Estimates, from a fitted model

Columns: ML-estimated elastic modulus E [gigapascals]; ML-estimated melting point [kelvin]; ML-estimated energy of formation [eV/atom]
Ti0.99Hf0.01N0.98 is 466, 3124, -1.78
Nd2Ge2Cd is 114, 1645, -0.79
CaPr2Al2O7 is 256, 2030, -3.62
Cr3.85Si0.15N0.86 is 310, 1723, -0.24
Fe0.9Ni0.1 is 182, 1644, -0.01
Cu3Ga is 124, 1128, -0.13
Ca3Fe(CO)3 is 86, 1487, -1.68
Yb3NbO7 is 197, 2368, -3.53